Surrogate-model predictions for possibly hypothetical materials:

We ran ML-r2SCAN+U and HSE06 on Ba2 K3 O6 Pu1 (C2/m) and found that its static ε<sub>r</sub> is 13.5.
When Ca1 O6 Sr2 Zn3 (P-3m1) is calculated with ML-r2SCAN0, the static ε<sub>r</sub> is 9.4.
We ran ML-r2SCAN meta-GGA on Br1 F2 Nd1 (R-3m) and found that its static ε<sub>r</sub> is 9.1.
We ran ML-r2SCAN meta-GGA on Ag2 Li1 O4 V1 (P1) and found that its static ε<sub>r</sub> is 9.9.
We ran ML-r2SCAN meta-GGA on Cu1 Hg1 O5 S1 (C2/m) and found that its static ε<sub>r</sub> is 8.8.
We ran ML-r2SCAN meta-GGA on B2 Na2 O6 Pt1 (R-3) and found that its static ε<sub>r</sub> is 7.1.
We ran ML-r2SCAN meta-GGA on In2 O10 Si3 Sr1 (P2<sub>1</sub>/m) and found that its static ε<sub>r</sub> is 8.9.
When As2 Mg1 O6 (P2<sub>1</sub>/c) is calculated with ML-r2SCAN+U, with HSE06's ε∞, the static ε<sub>r</sub> is 9.2.
When O8 Sr2 V3 (P1) is calculated with ML-r2SCAN+U and HSE06, the static ε<sub>r</sub> is 17.0.
We ran ML-HSE06 hybrid DFT on Ag1 Cr4 Ga1 Se8 (F-43m) and found that its static ε<sub>r</sub> is 11.9.
When Ca1 Li3 O5 Sb1 (P-1) is calculated with ML-r2SCAN meta-GGA, the static ε<sub>r</sub> is 12.8.
We ran ML-r2SCAN+U and HSE06 on Ca2 Co1 O6 W1 (P2<sub>1</sub>/c) and found that its static ε<sub>r</sub> is 19.5.
When Cs2 Mn1 S4 Sc1 (Fddd) is calculated with ML-HSEsol, the static ε<sub>r</sub> is 9.1.
We ran ML-r2SCAN, with PBEsol+U's ε∞ on Ba2CrSnO6 (P63/mmc) and found that its static ε<sub>r</sub> is 29.2.
When Sc2AlCrO6 (Pbcn) is calculated with ML-PBE0, the static ε<sub>r</sub> is 15.4.
We ran ML-r2SCAN meta-GGA on F1 Na1 O3 Sr3 (I-43m) and found that its static ε<sub>r</sub> is 12.8.